Neural-network predictions for real and hypothetical materials (not calculations).

We ran ML-r2SCAN+rVV10 on Al2AuGaTe4 [I-42m] and found that its V/N is 30.0 Å³ per atom.

We ran ML-r2SCAN+U+rVV10 on MgMn3O7 [R-3] and found that its electron effective mass along the c axis is 3.3 mₑ.

We ran ML-DFT-r2SCAN on Mg8In11Sn [Cmmm] and found that its ε_2 at 5 eV excluding the intraband (Drude) term is 1.20.

We ran ML-DFT-r2SCAN on CaZrTeO6 [P312] and found that its highest thickness coupling coefficient k_t² is 0.15 %.

When BaFe3CoP2O12 [P4bm] is calculated with ML-r2SCAN+U+rVV10, the splitting between the lowest CB and the next like-spin CB is 0.02 eV.

When MgZr2Ga9 [P4/mmm] is calculated with ML-DFT-r2SCAN, the V/N is 17.3 Å³ per atom.

When NbVCP [P63mc] is calculated with ML-DFT-r2SCAN, the V/N is 12.3 Å³ per atom.

We ran ML-r2SCAN with HSE06 band edges on O vacancy in In2TiO5 [Cmcm] (in the growth that favours it most) (remark: further charges may be stable) and found that its ΔE_f(q = +2) with the Fermi energy at the VBM is -4.75 eV.

We ran ML-DFT-r2SCAN on La2TaO5 [P4mm] and found that its density of states at the Fermi level is 0.105 per eV per atom.

We ran ML-r2SCAN+rVV10 on NiNb4Se8 [P4/mmm] and found that its ħω of the lowest plasmon is 21.0 eV.

We ran ML-DFT-r2SCAN on PdPt3Hg4 [P4/mmm] and found that its light transmittance τ_v of a 10 nm layer is 32.1 %.

When Ca2TaN3 [C2/c] (at 300 K) is calculated with ML-DFT-r2SCAN, the phonon frequency at which cumulative κ_lat reaches 90% of the total is 210 cm-1.

We ran ML-r2SCAN shifted to the HSE06 gap on NaHf2N3 [Immm] and found that its photon energy at which the direct absorption coefficient reaches 1 μm⁻¹ is 2.78 eV.

When Zr2GaN [P63/mmc] is calculated with ML-DFT-r2SCAN, the ε_2 at 0.75 eV excluding the intraband (Drude) term is 26.2.

When LaIn(PO4)2 [Amm2] is calculated with ML-r2SCAN shifted to the HSE06 gap, the refractive index n in the crystallographic c direction at λ = 589 nm is 1.77.

We ran ML-DFT-r2SCAN on Sr2PtAuGa4 [Amm2] and found that its imaginary permittivity ε″ at 633 nm is 13.6.